Surrogate-model predictions

SrGa₄ (112)/SnTe (100) | ML-predicted r²SCAN+rVV10 (remark: this method failed a lab check: work of separation) | work of separation: 0.84 J m-2
TaP (101)/Au (100) | ML-predicted r²SCAN+rVV10 | work of separation: 2.8 J m-2
I4/mcm W2B(211) on R3m GeTe(11-20) | ML-predicted r²SCAN+rVV10 (remark: this method failed a lab check: work of separation) | work of separation: 2.48 J m-2
V₃B₂ (201)/BaMgF₄ (010) | ML-predicted r²SCAN+rVV10 (remark: this method failed a lab check: work of separation) | work of separation: 0.8 J m-2
P212121 BaGeO3(001) on P42/mnm MnO2(100) | ML-predicted r²SCAN+rVV10 | work of separation: 1.09 J m-2
TiSe₂ (0001)/IrO₂ (110) | ML-predicted r²SCAN+rVV10 | work of separation: 0.89 J m-2
Nb₂Se₃ (10-1)/V₃Si (100) | ML-predicted r²SCAN+rVV10 | work of separation: 2.01 J m-2
TaGe₂ (10-10)/InSb (100) | ML-predicted r²SCAN+rVV10 (remark: this method failed a lab check: work of separation) | work of separation: 1.59 J m-2
TiSi₂ (111) [Fddd]/Zr₅Al₃C (10-10) | ML-predicted r²SCAN+rVV10 | work of separation: 2.9 J m-2
WP₂ (010)/LaRh (010) | ML-predicted r²SCAN+rVV10 | work of separation: 2.41 J m-2
OsAl₂ (101)/WS₂ (0001) | ML-predicted r²SCAN+rVV10 | work of separation: 0.63 J m-2
NbAu₂ (10-10)/TiAl₃ (101) | ML-predicted r²SCAN+rVV10 | work of separation: 4.46 J m-2